Estimates for ideal, clean interfaces

[ML-r2SCAN+rVV10] Al (110) on top of Cr (110): interface separation energy = 3.6 J/m^2